Compound; Space group; Case; Theory; Remark; Result
In2N2W; P-4m2; -; ML-rev-vdW-DF2; -; enthalpy of formation -0.14 eV per atom
interface of β-Al0.25In0.25Ga1.5O3 with β-Al1.5In0.25Ga0.25O3 grown on β-Al0.25Ga1.75O3(010); -; -; an ML model of a dielectric-dependent hybrid with spin–orbit coupling; this method failed a lab check; conduction band discontinuity ΔE_c (positive if higher in β-Al1.5In0.25Ga0.25O3) 0.99 eV
Mo3Si4Y2(011); Pnma; -; ML-r2SCAN meta-GGA; -; vacuum work function 3.51 eV
Ti0.41Al0.37Ta0.22O1.93 glass; -; -; ML-r2SCAN+rVV10; a learned potential made the glass; formation energy -3.19 eV per atom
GaO2H(100) (Pnma) covered by MgO(100) (Fm-3m); -; -; ML-r2SCAN+rVV10; this method failed a lab check; W_sep 0.81 J m⁻²
Ru2B3(10-10) (P6_3/mmc)/GaSb(110) (F-43m) Schottky contact; -; -; ML-r2SCAN+rVV10 with HSE06 band edges; this method failed a lab check; n-type Schottky barrier 0.35 eV
Ni2P; Fm-3m; -; ML-r2SCAN meta-GGA; -; average linear thermal expansion coefficient at room temperature 11.9 ppm/°C
Sc4PS3; I4/mmm; -; ML-r2SCAN meta-GGA; -; bulk resistivity at room temperature 22.5 μΩ·cm
non-crystalline Ba0.44B0.26La0.19Ti0.11; -; -; ML-r2SCAN meta-GGA; a learned potential made the glass; ρ 4.50 g/cm³
Be5GeLi3Sb3(0001); R3m; -; ML-r2SCAN meta-GGA; -; surface energy 0.49 J m⁻²
Hf3Fe4Co6Ge5Au2; Pmmm; -; ML-GGA-PBEsol; -; bulk resistivity at room temperature 58 μΩ·cm
Cu4HfRh5; Pmm2; -; ML-r2SCAN meta-GGA; -; bulk modulus B 206 GPa
amorphous As43Ge18Ta39; -; -; ML-r2SCAN with HSE06's shift; "a learned potential made the glass; this method failed a lab check"; estimated optical gap E_opt from Tauc extrapolation 2.09 eV
Zr3Sn; I-4; -; ML-r2SCAN, quasi-harmonic to first order; -; α_V/3 at room temperature (r2SCAN) 8.5 ppm/°C
MnCdH4; Pnc2; -; ML-r2SCAN+U; -; hole effective mass 1.31 m_e
Na2ZrSi2O7; P-1; -; ML-r2SCAN meta-GGA; -; CBM effective mass 0.89 m_e
TaC in contact with InAlP2(001); -; -; ML-r2SCAN meta-GGA; -; interface energy 1.00 J m⁻²
a-Al0.5Lu0.5O1.29N0.14–GaN interface; -; -; ML-r2SCAN with hybrid band edges; "a learned potential made the glass; this method failed a lab check"; conduction band discontinuity ΔE_c (positive if higher in Al0.5Lu0.5O1.29N0.14) 1.76 eV
interface of GaP0.4375Sb0.5625 with AlAs0.0625P0.9375 grown on InP(001); -; -; ML-HSE06 with spin–orbit coupling; this method failed a lab check; valence band discontinuity ΔE_v (positive if higher in GaP0.4375Sb0.5625) 0.95 eV
monolayer WSSe (Se side down) on V(110); -; -; ML-r2SCAN+rVV10; -; rigid work of separation 1.49 J m⁻²
Ni2RuHf; C2/m; (31-1) surface; ML-r2SCAN meta-GGA; -; vacuum work function 4.49 eV
interface of In0.3125Al0.3125Ga0.375Sb with In0.375Al0.625As0.5Sb0.5 grown on GaSb(001); -; -; ML-HSE06 with spin–orbit coupling; this method failed a lab check; valence band discontinuity ΔE_v (positive if higher in In0.3125Al0.3125Ga0.375Sb) 0.50 eV
AsGeSr2; P-1; -; ML-r2SCAN meta-GGA; -; plasma energy 1.18 eV
TaB on CdTe(001); -; -; ML-r2SCAN with HSE06 band edges; this method failed a lab check; n-type Schottky barrier 0.51 eV
O5Sc2Sr3Te; P4/mmm; -; ML-r2SCAN meta-GGA; -; static dielectric constant 21.4
Sc3Y on an a-HfO2 substrate, interfacial oxygen 2 nm⁻²; -; -; ML-r2SCAN meta-GGA; a learned potential made the glass; unrelaxed work of adhesion 4.28 J m⁻²
La6O13Sn2; R-3; La_{i}; ML-r2SCAN with HSE06 band edges; further charges may be stable; ε(+/0) − E_v 4.16 eV
As3Pd7Pt4Zr4; C2/m; -; ML-r2SCAN meta-GGA; -; bulk modulus B 176 GPa
As8Hf3Y5(01-12); R-3m; -; an ML model of the study of adsorption in HSE06 (starting from r2SCAN's structures); -; adsorption energy E_ads of H2O calculated with the HSE06 hybrid functional -0.80 eV
Al2Se2Te; R-3m; -; ML-r2SCAN+rVV10; -; plasma energy 1.48 eV
As2O7Ti; C2/c; Se_{As}, at the allowed chemical potentials that minimize its formation energy; ML-r2SCAN with HSE06 band edges; further charges may be stable; formation energy with the Fermi level at midgap 0.45 eV
Ga3O6Y; Ia-3; -; ML-r2SCAN+U; -; bulk modulus B 182 GPa